Approximate values from a learned model for possibly hypothetical materials (not first-principles results).

formula, space group, system, method, remark, result
scheelite-type RbReO₄, -, N on the O site (N_{O}), ML-r2SCAN with HSE06 band edges, further charges may be stable, acceptor level (0/1-) above Ev 3.21 eV
SrSi₇P₁₀, P1, "S on the P site (S_{P}), in the growth regime where the defect forms most readily", ML-r2SCAN with HSE06 band edges, further charges may be stable, midgap formation energy 0.30 eV
CaZr(AlO₃)₂, R3̄c, -, ML-HSE, -, predicted energy gap 6.09 eV
yttrium aluminum germanide (YAlGe₂), P4/mmm, -, ML-r²SCAN, -, predicted energy gap 0.00 eV
Sc2Ta15Cd2Fe18Sn3, I-4m2, -, ML-r²SCAN, -, formation energy from the elements -0.05 eV atom⁻¹
glassy silicon yttrium oxynitride (Si₀.₅₅Y₀.₄₅O₀.₉₄₄N₀.₅₅₄), -, -, ML-r²SCAN, a learned potential made the glass, predicted Eg including tail states 3.48 eV
Y₃Nb₉In₃Sn₃Pt, R3̄m, -, ML-r²SCAN, -, G 46.0 GPa
YAl₃(BO₃)₄, R32, N on the O site (N_{O}), ML-DD-RSH-CAM, further charges may be stable, acceptor level (0/1-) above Ev 4.42 eV
"In₀.₀₆₂₅Al₀.₄₃₇₅Ga₀.₅N/Al₀.₉₃₇₅In₀.₀₆₂₅N heterojunction, (101̄0) orientation, at the in-plane lattice constant of GaN", -, -, ML-HSE06+SOC, this method failed a lab check, barrier height for electrons going from In₀.₀₆₂₅Al₀.₄₃₇₅Ga₀.₅N to In₀.₀₆₂₅Al₀.₉₃₇₅N 0.56 eV
GaPO₄, P2₁/c, at 300 kelvin, ML-r²SCAN, -, kL (no isotope scattering) 5.2 W/m·K
ScVAsO, P4/mmm, -, ML-r²SCAN, -, G 55 GPa
Hf2Ge, P-62m, -, ML-r²SCAN, -, formation energy from the elements -0.67 eV atom⁻¹